Learned estimates of DFT results for materials that may not exist (not first-principles results)

With ML-DD-RSH-CAM, we obtain for a La<sub>Ca</sub> center in CaBe<sub>4</sub>CN<sub>2</sub> (P4/mmm) (remark: further charges may be stable) a (1+/0) CTL above the VBM of 2.37 eV.
Calculations on a V<sub>O</sub> center in Sm<sub>2</sub>O<sub>3</sub> (Ia-3) with ML-HSE06 (remark: further charges may be stable; 4f levels left out) yield a (1+/0) CTL above the VBM of 4.13 eV.
Calculations on a F<sub>O</sub> center in NiInAlO<sub>4</sub> (R3m) with ML-DD-RSH-CAM (remark: further charges may be stable) yield a (1+/0) CTL above the VBM of 4.59 eV.
With ML-HSE06, we obtain for a Br<sub>Se</sub> center in ZrSe<sub>2</sub> (P-3m1) (remark: further charges may be stable) a (1+/0) CTL above the VBM of 0.94 eV.
Calculations on a Zr<sub>Y</sub> center in Y<sub>2</sub>Mo<sub>4</sub>O<sub>15</sub> (P2<sub>1</sub>/c) with ML-r2SCAN with HSE06 band edges (remark: further charges may be stable) yield a (1+/0) CTL above the VBM of 3.82 eV.
Calculations on a F<sub>O</sub> center in Ba<sub>3</sub>Al<sub>2</sub>Si<sub>3</sub>O<sub>12</sub> (Ia-3d) with ML-r2SCAN with HSE06 band edges (remark: further charges may be stable) yield a (1+/0) CTL above the VBM of 5.24 eV.
With ML-HSE06, we obtain for a Si<sub>N</sub> center in BeCN<sub>2</sub> (I-42d) (remark: further charges may be stable) a (1+/0) CTL above the VBM of 2.81 eV.
Calculations on Ni on Zn's site in ZnV2O6 (C2/m) with ML-HSE06 (remark: further charges may be stable) yield a (1+/0) CTL above the VBM of 0.67 eV.
With ML-HSE06, we obtain for Hf on Ge's site in HfGeSi2O7 (C2) (remark: further charges may be stable) a (1+/0) CTL above the VBM of 3.43 eV.
Calculations on a V<sub>F</sub> center in ScSiBi<sub>9</sub>F<sub>12</sub> (P3<sub>2</sub>21) with ML-r2SCAN with HSE06 band edges (remark: further charges may be stable) yield a (1+/0) CTL above the VBM of 0.81 eV.
With ML-r2SCAN with HSE06 band edges, we obtain for a V<sub>In</sub> center in Ag<sub>3</sub>InO<sub>3</sub> (R-3c) (remark: further charges may be stable) a (1+/0) CTL above the VBM of 0.57 eV.
With ML-r2SCAN with HSE06 band edges, we obtain for a Nb<sub>Zr</sub> center in Li<sub>4</sub>ZrO<sub>3</sub>(O<sub>2</sub>) (C2/m) (remark: further charges may be stable) a (1+/0) CTL above the VBM of 3.33 eV.
With ML-r2SCAN+rVV10 with HSE06 band edges, we obtain for a Be<sub>i</sub> center in Ca<sub>2</sub>BeSb<sub>2</sub> (I-42d) (remark: further charges may be stable) a (1+/0) CTL above the VBM of 0.50 eV.
With ML-r2SCAN with HSE06 band edges, we obtain for a F<sub>O</sub> center in Ga<sub>2</sub>O<sub>3</sub> (C2/m) (remark: further charges may be stable) a (1+/0) CTL above the VBM of 4.19 eV.
With ML-HSE06, we obtain for a P<sub>N</sub> center in ZnP<sub>2</sub>N<sub>4</sub> (I-4) (remark: further charges may be stable) a (1+/0) CTL above the VBM of 1.15 eV.
Calculations on a N<sub>O</sub> center in TiGe<sub>2</sub>O<sub>4</sub> (P4<sub>2</sub>/mbc) with ML-r2SCAN with HSE06 band edges (remark: further charges may be stable) yield a (1+/0) CTL above the VBM of 0.24 eV.